Machine-learning estimates for possibly hypothetical materials (not first-principles results):

With ML-r2SCAN+rVV10, we obtain for monoclinic Sr<sub>2</sub>MgH<sub>6</sub> (P2<sub>1</sub>/c) a predicted bandgap energy of 3.63 eV. With ML-r2SCAN+rVV10 with HSE06 band edges, we obtain for Ir(111) on LaPO<sub>4</sub>(001) an n-type Schottky barrier height of 3.91 eV. With ML-r²SCAN, we obtain for monoclinic K<sub>3</sub>PO<sub>3</sub>S (P2<sub>1</sub>/m) an effective mass of a hole (m*<sub>h</sub>) of 12.6 m₀. Calculations on orthorhombic PdCu<sub>2</sub>Ga<sub>4</sub> (Cmcm) with ML-r2SCAN+rVV10 yield an incompressibility of 118 GPa. Calculations on the β-AlIn<sub>0.25</sub>Ga<sub>0.75</sub>O<sub>3</sub>/β-Al<sub>0.25</sub>In<sub>0.25</sub>Ga<sub>1.5</sub>O<sub>3</sub> heterojunction, strained to β-Al<sub>0.25</sub>Ga<sub>1.75</sub>O<sub>3</sub> (001) with an ML model of a dielectric-dependent hybrid+SOC (remark: this method failed a lab check) yield a valence band lineup (β-AlIn<sub>0.25</sub>Ga<sub>0.75</sub>O<sub>3</sub> measured from β-Al<sub>0.25</sub>In<sub>0.25</sub>Ga<sub>1.5</sub>O<sub>3</sub>) of -0.15 eV. With ML-r2SCAN+rVV10, we obtain for tetragonal LiSr<sub>2</sub>GaAs<sub>2</sub>F<sub>2</sub> (P-4m2) (remark: without LO-TO splitting) a highest optical phonon frequency at Γ of 385 cm^-1. Calculations on rhombohedral BaSc<sub>2</sub>Si<sub>2</sub>O<sub>8</sub>(11-20) surface (R-3) with ML-r²SCAN yield a fluorine adsorption energy calculated with the r²SCAN functional of 0.18 eV. With ML-DD-RSH-CAM, we obtain for the oxygen vacancy in trigonal BaTaMo<sub>2</sub>PO<sub>8</sub> (P3) (remark: further charges may be stable) a transition level ε(+/0) measured from the VBM of 2.28 eV. Calculations on the (100) surface of AgBi10Pd6Rh4Au3 (Pmmm) with ML-r²SCAN yield a surface energy σ of 0.67 J/m2. With ML-r²SCAN, we obtain for rhombohedral Al<sub>2</sub>TiV<sub>3</sub>O<sub>8</sub> (R-3m) a predicted bandgap energy of 0.32 eV. Calculations on Ru(0001) with a HfSi(001) overlayer, lattice match 2 with ML-r2SCAN+rVV10 (remark: this method failed a lab check) yield a separation work of 4.21 J/m2. Calculations on non-crystalline La–Al–Si–O (18.2 at.% La, 13.9 at.% Al, 6.6 at.% Si and 61.3 at.% O) with an ML model of a learned potential yield a density of 4.63 g/cc.